- monoclinic Li₂MgAlSe₂Te₂ (C2, no. 5), Te vacancy (V_Te): ML-r2SCAN with HSE06 band edges (remark: further charges may be stable) acceptor ionization energy (0/-) 1.6 eV
- hexagonal MgRh₂Ga (P6₃/mmc, no. 194), (11-20) slab: ML-r2SCAN workfunction 4.4 eV
- amorphous ZrO₂-SrO (molar ratio 85:15): ML-r2SCAN+rVV10 (remark: a learned potential made the glass) modulus of elasticity 121 GPa
- orthorhombic InSn₂Se₄ (Cmmm, no. 65), (2 0 1) slab: ML-r2SCAN+rVV10 E_surf 0.3 J/m2